ML estimates for possibly hypothetical materials (not calculations)

ML-DFT-r2SCAN run on crystalline MoVC2 gate electrode on amorphous hafnium silicate, with 7 interfacial O atoms per nm² (remark: a learned potential made the glass) finished: work of separation W_sep without relaxation = 1.5 J/m²
ML-DFT-r2SCAN run on TcZr gate electrode on amorphous hafnium silicate (remark: a learned potential made the glass) finished: work of separation W_sep without relaxation = 2.3 J/m²
ML-DFT-r2SCAN run on crystalline AuAlN2 gate electrode on amorphous zirconia (remark: a learned potential made the glass) finished: work of separation W_sep without relaxation = 2.4 J/m²
ML-DFT-r2SCAN run on TcSr gate electrode on amorphous hafnium oxide, with 2 interfacial O atoms per nm² (remark: a learned potential made the glass) finished: work of separation W_sep without relaxation = 2.7 J/m²
ML-DFT-r2SCAN run on crystalline PtN on amorphous HfO2 (remark: a learned potential made the glass) finished: work of separation W_sep without relaxation = 1.8 J/m²
ML-DFT-r2SCAN run on crystalline ZrN on amorphous Al2O3 (remark: a learned potential made the glass) finished: work of separation W_sep without relaxation = 1.8 J/m²
ML-DFT-r2SCAN run on Ti3Pt gate electrode on amorphous silica (remark: a learned potential made the glass) finished: work of separation W_sep without relaxation = 2.8 J/m²
ML-DFT-r2SCAN run on crystalline Ti3MoC4 gate electrode on amorphous alumina, with 2 interfacial O atoms per nm² (remark: a learned potential made the glass) finished: work of separation W_sep without relaxation = 2.5 J/m²
ML-DFT-r2SCAN run on Pd3Mn gate electrode on amorphous zirconia (remark: a learned potential made the glass) finished: work of separation W_sep without relaxation = 1.3 J/m²
ML-DFT-r2SCAN run on CoMn gate electrode on amorphous silica (remark: a learned potential made the glass) finished: work of separation W_sep without relaxation = 1.1 J/m²
ML-DFT-r2SCAN run on crystalline Cr3Pt gate electrode on amorphous hafnium oxide (remark: a learned potential made the glass) finished: work of separation W_sep without relaxation = 3.0 J/m²
ML-DFT-r2SCAN run on TiMo gate electrode on amorphous alumina, with 7 interfacial O atoms per nm² (remark: a learned potential made the glass) finished: work of separation W_sep without relaxation = 2.6 J/m²
ML-DFT-r2SCAN run on crystalline Ti3HfC4 on amorphous Al2O3 with 7 O/nm² between them (remark: a learned potential made the glass) finished: work of separation W_sep without relaxation = 2.0 J/m²
ML-DFT-r2SCAN run on La3Al on amorphous Al2O3 with 4.5 O/nm² between them (remark: a learned potential made the glass) finished: work of separation W_sep without relaxation = 3.0 J/m²
ML-DFT-r2SCAN run on Mg3Zr gate electrode on amorphous hafnium oxide (remark: a learned potential made the glass) finished: work of separation W_sep without relaxation = 1.9 J/m²
ML-DFT-r2SCAN run on Ni3Au on amorphous ZrO2 with 2 O/nm² between them (remark: a learned potential made the glass) finished: work of separation W_sep without relaxation = 2.0 J/m²
ML-DFT-r2SCAN run on largely disordered LuTc gate electrode on amorphous hafnium silicate, with 4.5 interfacial O atoms per nm² (remark: a learned potential made the glass) finished: work of separation W_sep without relaxation = 3.1 J/m²
ML-DFT-r2SCAN run on largely disordered La3Re gate electrode on amorphous zirconia (remark: a learned potential made the glass) finished: work of separation W_sep without relaxation = 4.2 J/m²
ML-DFT-r2SCAN run on crystalline Mo3WC4 gate electrode on amorphous zirconia, with 4.5 interfacial O atoms per nm² (remark: a learned potential made the glass) finished: work of separation W_sep without relaxation = 3.1 J/m²
ML-DFT-r2SCAN run on largely disordered AlBa gate electrode on amorphous alumina (remark: a learned potential made the glass) finished: work of separation W_sep without relaxation = 2.1 J/m²
ML-DFT-r2SCAN run on In3Hf gate electrode on amorphous zirconia (remark: a learned potential made the glass) finished: work of separation W_sep without relaxation = 1.0 J/m²
ML-DFT-r2SCAN run on GaTi gate electrode on amorphous hafnium oxide (remark: a learned potential made the glass) finished: work of separation W_sep without relaxation = 2.3 J/m²
ML-DFT-r2SCAN run on largely disordered Sc3Ni on amorphous HfO2 with 4.5 O/nm² between them (remark: a learned potential made the glass) finished: work of separation W_sep without relaxation = 4.1 J/m²
ML-DFT-r2SCAN run on Mo3Ag gate electrode on amorphous hafnium oxide, with 7 interfacial O atoms per nm² (remark: a learned potential made the glass) finished: work of separation W_sep without relaxation = 2.6 J/m²